These calculated values have been blurred a little, so none is exact

o-HfO2 (space group No. 29), Sr replacing Hf paired with Sc replacing Hf (Sr_Hf–Sc_Hf)
functional: approximate hybrid DFT (HSE06)
remark: the host may rearrange around Sc_Hf–Sr_Hf(+1)
(+/0) thermodynamic transition level above the valence band edge: 0.42 eV

wurtzite AlN (space group No. 186), Be replacing Al paired with B replacing Al (Be_Al–B_Al)
functional: approximate hybrid DFT (HSE06)
(0/-) thermodynamic transition level above the valence band edge: 1.9 eV